Surrogate-model predictions for possibly hypothetical materials:

Within ML-DFT-r2SCAN, a stack with a mixed oxide of gallium (50%) and holmium (50%) between amorphous SiO2 and amorphous HfO2 (remark: a learned potential made the glass; this method failed a lab check; the HfO2 is largely crystalline) is found to have a threshold voltage shift ΔVth of -0.146 V. Within ML-r2SCAN+rVV10, monoclinic BiSc7Se12 (C2/m) is found to have a K0 of 51.1 GPa.